- PbRb2F4 [Pbam]: ML-r2SCAN meta-GGA electron effective mass 1.00 electron masses
- CsYUS5 [C2221]: ML-r2SCAN+rVV10 electron effective mass 12.4 electron masses
- Cu2NbSe2ICl5 [I-42d]: ML-r2SCAN+rVV10 electron effective mass 5.9 electron masses
- In6Li4Ge6Se25 [P1]: ML-r2SCAN+rVV10 electron effective mass 1.36 electron masses
- Mo2PrKO8 [Pccm]: ML-r2SCAN meta-GGA electron effective mass 3.1 electron masses
- C8H8Cl2N4Pd [P-1]: ML-r2SCAN+rVV10 electron effective mass 5.3 electron masses
- C4H6N2O7SBa [P-1]: ML-r2SCAN+rVV10 electron effective mass 11.4 electron masses
- O10H8Cl2N2Se2Sr [P-1]: ML-r2SCAN+rVV10 electron effective mass 1.22 electron masses
- GaFeSeO6 [P-31c]: ML-r2SCAN+U electron effective mass 5.6 electron masses
- Fe2Mn6Nd2O13 [P-1]: ML-r2SCAN+U electron effective mass 1.81 electron masses
- Mo3Sr4LiO12 [Im-3m]: ML-r2SCAN meta-GGA electron effective mass 1.25 electron masses
- Bi2Na2Te3O10 [I4/mmm]: ML-r2SCAN meta-GGA electron effective mass 0.61 electron masses
- AgBO2 [P21]: ML-r2SCAN+rVV10 electron effective mass 0.79 electron masses
- AgLaCa2Te4 [P2/m]: ML-r2SCAN+rVV10 electron effective mass 0.44 electron masses
- K3AsO6H6 [R-3c]: ML-r2SCAN+U electron effective mass 0.54 electron masses
- BiCuCsCl8 [Cc]: ML-r2SCAN+U+rVV10 electron effective mass 13.5 electron masses